Output of a DFT surrogate (not calculations)

We ran ML-HSE06, on the structure from r2SCAN+U on triclinic Gd3NiO6 (gadolinium nickel oxide) (#2) and found that its high-frequency relative permittivity is 4.80.
When a monoclinic Mn-Au-Zn compound MnAu6Zn2(1 1 2) slab (#12) is calculated with ML-r2SCAN, the γ_surf is 0.96 J/m^2.
When two-layer TiGeTe4 is calculated with ML-r2SCAN+rVV10 (remark: this method failed a lab check), the ideal work of separation is 0.352 J/m^2.
We ran ML-r2SCAN+rVV10 on amorphous Si68Li32 oxide (remark: a learned potential made the glass) and found that its mass density (ρ) is 2.31 g/cc.
We ran ML-HSE06 with spin-orbit coupling where it matters, averaged at 300 K, over all directions on orthorhombic In3PO7 (#63) and found that its average effective mass of holes with the HSE06 hybrid functional is 1.88 m_e.
We ran ML-r2SCAN on a (0 0 1)-oriented surface of orthorhombic ZrRhSi (zirconium rhodium silicide) (#62) and found that its electron work function is 4.01 eV.
We ran ML-r2SCAN on rhombohedral Y-Ni-Pd compound Y3Ni2Pd7 (#166) and found that its modulus of rigidity is 51 GPa.
When two-layer GeCr2S4 is calculated with ML-r2SCAN+rVV10 (remark: this method failed a lab check), the ideal work of separation is 0.366 J/m^2.
We ran ML-r2SCAN+rVV10 on a tetragonal Mo5SbTe4(0 0 1) slab (#87) and found that its electron work function is 4.46 eV.
We ran an ML model of a dielectric-dependent hybrid+SOC on Y0.5Bi0.5Al0.5Lu0.5O3/CaTiO3, (001) orientation, at the in-plane lattice constant of SrTiO3 (remark: this method failed a lab check) and found that its valence-band edge of Y0.5Bi0.5Al0.5Lu0.5O3 above that of CaTiO3 is 1.10 eV.
We ran ML-r2SCAN+rVV10 on an orthorhombic Ag3Sn(100)/InBAs2(100) (P-4m2) [zincblende (110)] stack (remark: this method failed a lab check) and found that its work of separation W_sep is 1.05 J/m^2.
We ran ML-r2SCAN on a learned potential's paths on Ca migration by the vacancy mechanism in CaRh (Pm-3m) (path: the easiest) and found that its migration energy is 0.53 eV.
When 1L-α-In2Se3 (tetrahedral In down) supported on PdBi2 is calculated with ML-r2SCAN+rVV10, the unrelaxed separation energy per unit area is 0.32 J/m^2.
When P in the Rh matrix (T = 600 K) is calculated with ML-r2SCAN, the grain-boundary segregation free energy ΔG_seg is -1.48 eV.
We ran ML-HSE06 on triclinic ordered GaNiSn0.5Ge0.5BO6 (#2) and found that its high-frequency relative permittivity is 3.64.
We ran ML-r2SCAN+rVV10 with HSE06 band edges on cubic RbBr(100)/monoclinic SrNb2O6(011) and found that its valence-band edge of RbBr above that of SrNb2O6 is 0.07 eV.